the Nb-Pd-Ru-Rh compound NbPdRuRh in Pmmm was studied in ML-r2SCAN meta-GGA, where its permittivity at 633 nm (ε2) equals 49.
Within ML-r2SCAN meta-GGA, Sr2Zn5In4SbRh in Pmmn is found to have a permittivity at 633 nm (ε2) of 24.
Within ML-r2SCAN meta-GGA, the Mg-Zr-Zn compound Mg2Zr2Zn3 in R3m is found to have a permittivity at 633 nm (ε2) of 21.
Within ML-r2SCAN meta-GGA, the magnesium germanide Mg5Ge9 in R-3m is found to have a permittivity at 633 nm (ε2) of 23.
Within ML-r2SCAN meta-GGA, the Zr-Zn-In compound Zr2ZnIn3 in Fmmm is found to have a permittivity at 633 nm (ε2) of 20.
Ti4V3Zn4Co in P-31m was studied in ML-r2SCAN meta-GGA, where its permittivity at 633 nm (ε2) equals 26.
the Ir-Fe-Ba compound Ir2FeBa3 in P4/mmm was studied in ML-r2SCAN meta-GGA, where its permittivity at 633 nm (ε2) equals 14.
the scandium hafnium carbide ScHf3C4 in Cmmm was studied in ML-r2SCAN meta-GGA, where its permittivity at 633 nm (ε2) equals 12.
Within ML-r2SCAN meta-GGA, the scandium beryllium silicide Sc2BeSi in P21/m is found to have a permittivity at 633 nm (ε2) of 14.
Within ML-r2SCAN meta-GGA, Zr5Ti5In5Ag3Pd2 in Fm-3m is found to have a permittivity at 633 nm (ε2) of 19.
Sr4Ga3Sn in Pmm2 was studied in ML-r2SCAN meta-GGA, where its permittivity at 633 nm (ε2) equals 14.
Y5SiHg5 in C2/m was studied in ML-r2SCAN+rVV10, where its permittivity at 633 nm (ε2) equals 17.
Within ML-r2SCAN meta-GGA, ZrNbSb4 in Cm is found to have a permittivity at 633 nm (ε2) of 23.
Within ML-r2SCAN meta-GGA, the Ga-Ni-Pt-Au compound Ga8Ni4Pt3Au21 in P4/mmm is found to have a permittivity at 633 nm (ε2) of 18.
the Ti-Ta-Nb compound TiTa3Nb2 in Cmmm was studied in ML-r2SCAN meta-GGA, where its permittivity at 633 nm (ε2) equals 10.
the thallium niobium selenide Tl5Nb3Se6 in R3 was studied in ML-r2SCAN+rVV10, where its permittivity at 633 nm (ε2) equals 11.